Estimated by a model fitted to DFT

- chalcopyrite AgGaTe$_{2}$(110)/tetragonal CdSnAs$_{2}$(101) stack: ML-predicted r2SCAN+rVV10 work of separation 0.58 J/m²
- hexagonal Zr$_{5}$Al$_{3}$C(10$\bar{1}$0)/tetragonal Sr$_{2}$Nb$_{5}$O$_{9}$(001) stack: ML-predicted r2SCAN+rVV10 work of separation 1.74 J/m²
- tetragonal Sn(100)/cubic TmMg(110) stack: ML-predicted r2SCAN+rVV10 work of separation 2.24 J/m²
- NaCl-type InTe(111)/hexagonal YCu$_{5}$(0001) stack: ML-predicted r2SCAN+rVV10 work of separation 1.82 J/m²
- P213 OsSi(100) on P63/mmc CaIn2P2(0001): ML-predicted r2SCAN+rVV10 work of separation 2.63 J/m²
- hexagonal Pt$_{2}$B(0001)/body-centered cubic Li(111) stack: ML-predicted r2SCAN+rVV10 work of separation 2.96 J/m²
- rhombohedral PdCoO$_{2}$(01$\bar{1}$2)/bct In(101) stack: ML-predicted r2SCAN+rVV10 work of separation 1.59 J/m²
- cubic La(100)/tetragonal WO$_{3}$(001) stack: ML-predicted r2SCAN+rVV10 (remark: this method failed a lab check: work of separation) work of separation 4.19 J/m²
- trigonal BaMg$_{2}$As$_{2}$(10$\bar{1}$1)/cubic Xe(100) stack: ML-predicted r2SCAN+rVV10 work of separation 0.16 J/m²
- I-43d Sc4C3(110) on Pm-3m Sr3BiN(110): ML-predicted r2SCAN+rVV10 work of separation 2.06 J/m²
- monoclinic SrGa$_{4}$O$_{7}$(001)/half-Heusler YPtSb(110) stack: ML-predicted r2SCAN+rVV10 work of separation 2.06 J/m²
- body-centered cubic W(110)/cubic Yb(111) stack: ML-predicted r2SCAN+rVV10 work of separation 2.87 J/m²
- ferroelectric orthorhombic HfO$_{2}$(110)/rhombohedral B(01$\bar{1}$2) stack: ML-predicted r2SCAN+rVV10 work of separation 2.66 J/m²
- orthorhombic IrGe(001)/orthorhombic Nb$_{3}$B$_{4}$(001) stack: ML-predicted r2SCAN+rVV10 work of separation 3.85 J/m²
- cubic GaN(111)A/hexagonal MoS$_{2}$(0001) stack: ML-predicted r2SCAN+rVV10 work of separation 0.66 J/m²
- cementite-type Cr$_{3}$C(001)/trigonal Ag$_{2}$BaS$_{2}$(10$\bar{1}$1) stack: ML-predicted r2SCAN+rVV10 (remark: this method failed a lab check: work of separation) work of separation 1.89 J/m²
- hexagonal WC(10$\bar{1}$0)/orthorhombic Te$_{2}$SO$_{7}$(010) stack: ML-predicted r2SCAN+rVV10 (remark: this method failed a lab check: work of separation) work of separation 0.37 J/m²
- cubic LaH$_{2}$(111)/monoclinic As$_{2}$Te$_{3}$(100) stack: ML-predicted r2SCAN+rVV10 (remark: this method failed a lab check: work of separation) work of separation 1.5 J/m²
- I4/mcm W5Si3(100) on Fmmm Cs2P3(001): ML-predicted r2SCAN+rVV10 (remark: this method failed a lab check: work of separation) work of separation 0.81 J/m²
- tetragonal ZrAl$_{3}$(001)/trigonal HfTe$_{2}$(0001) stack: ML-predicted r2SCAN+rVV10 work of separation 0.64 J/m²
- FeB-type TiB(101)/cubic Ge(110) stack: ML-predicted r2SCAN+rVV10 (remark: this method failed a lab check: work of separation) work of separation 3.34 J/m²
- AgMg(110) on SiO$_{2}$(101) (α-cristobalite type): ML-predicted r2SCAN+rVV10 (remark: this method failed a lab check: a work of adhesion's change between two substrates) work of separation 0.28 J/m²
- Tl(0001) on LaOBr(001) (matlockite structure): ML-predicted r2SCAN+rVV10 (remark: this method failed a lab check: a work of adhesion's change between two substrates) work of separation 0.33 J/m²
- hexagonal YSi$_{2}$(11$\bar{2}$0)/α-CaF$_{2}$(110) stack: ML-predicted r2SCAN+rVV10 (remark: this method failed a lab check: work of separation) work of separation 0.74 J/m²